ML estimates (not calculations):

melt-quenched amorphous Ge27Sb30Te43 (at.%) was studied in ML-r2SCAN+rVV10 (remark: a learned potential made the glass), where its E-modulus equals 27.4 GPa.